# Learned estimates of DFT results for possibly hypothetical materials (not simulated directly)

We ran ML-r²SCAN with HSE06 band edges on Ta2AlC on AlN(10-10) (remark: this method failed a lab check) and found that its Schottky barrier Φn is 2.63 eV.
When FeGe on AlN(0001) is calculated with ML-r²SCAN with HSE06 band edges (remark: this method failed a lab check), the Schottky barrier Φn is 2.18 eV.
We ran ML-r²SCAN with HSE06 band edges on WC on F-terminated diamond(110) (remark: this method failed a lab check) and found that its Schottky barrier Φn is 1.31 eV.
We ran ML-r²SCAN with HSE06 band edges on the Ge(111)/PdZn interface (remark: this method failed a lab check) and found that its Schottky barrier Φn is 0.63 eV.
We ran ML-r²SCAN with HSE06 band edges on the 6H-SiC(000-1)/ScB12 interface (remark: this method failed a lab check) and found that its Schottky barrier Φn is 1.68 eV.
We ran ML-r²SCAN with HSE06 band edges on VPt3 on GaN(0001) (remark: this method failed a lab check) and found that its Schottky barrier Φn is 1.22 eV.
We ran ML-r²SCAN with HSE06 band edges on ZrSi on AlN(000-1) (remark: this method failed a lab check) and found that its Schottky barrier Φn is 2.18 eV.
We ran ML-r²SCAN with HSE06 band edges on the AlN(10-10)/C49-TiSi2 interface (remark: this method failed a lab check) and found that its Schottky barrier Φn is 2.31 eV.
We ran ML-r²SCAN with HSE06 band edges on the InAlAs2(110)/RhSn2 interface (remark: this method failed a lab check) and found that its Schottky barrier Φn is 0.62 eV.
When the GaSb(001)/Ni3Ga interface is calculated with ML-r²SCAN with HSE06 band edges (remark: this method failed a lab check), the Schottky barrier Φn is 0.42 eV.
We ran ML-r²SCAN with HSE06 band edges on the O-terminated diamond(001)/Rh3Se8 interface (remark: this method failed a lab check) and found that its Schottky barrier Φn is 2.59 eV.
When ZrZn on SiGe(110) is calculated with ML-r²SCAN with HSE06 band edges (remark: this method failed a lab check), the Schottky barrier Φn is 0.53 eV.
We ran ML-r²SCAN with HSE06 band edges on the c-BN(110)/VZn3 interface (remark: this method failed a lab check) and found that its Schottky barrier Φn is 2.86 eV.
When WB2 on GaSb(001) is calculated with ML-r²SCAN with HSE06 band edges (remark: this method failed a lab check), the Schottky barrier Φn is 0.30 eV.
When the β-Ga2O3(010)/LaIr2 interface is calculated with ML-r²SCAN with HSE06 band edges (remark: this method failed a lab check), the Schottky barrier Φn is 0.52 eV.
When YNi on InAs(110) is calculated with ML-r²SCAN with HSE06 band edges (remark: this method failed a lab check), the Schottky barrier Φn is -0.54 eV.
We ran ML-r²SCAN with HSE06 band edges on the InAlP2(110)/MoNi4 interface (remark: this method failed a lab check) and found that its Schottky barrier Φn is 1.06 eV.
We ran ML-r²SCAN with HSE06 band edges on the SiGe(001)/ZrC interface (remark: this method failed a lab check) and found that its Schottky barrier Φn is 0.53 eV.
When the AlN(0001)/TaPt3 interface is calculated with ML-r²SCAN with HSE06 band edges (remark: this method failed a lab check), the Schottky barrier Φn is 3.05 eV.
When the 6H-SiC(0001)/PdCu interface is calculated with ML-r²SCAN with HSE06 band edges (remark: this method failed a lab check), the Schottky barrier Φn is 1.35 eV.
When the AlGaN2(10-10)/OsO2 interface is calculated with ML-r²SCAN with HSE06 band edges (remark: this method failed a lab check), the Schottky barrier Φn is 2.24 eV.
We ran ML-r²SCAN with HSE06 band edges on Rh2Sn on diamond(111) (remark: this method failed a lab check) and found that its Schottky barrier Φn is 4.20 eV.
When the ZnO(10-10)/Cr interface is calculated with ML-r²SCAN with HSE06 band edges (remark: this method failed a lab check), the Schottky barrier Φn is -0.08 eV.
We ran ML-r²SCAN with HSE06 band edges on the β-Ga2O3(010)/Sr interface (remark: this method failed a lab check) and found that its Schottky barrier Φn is 0.11 eV.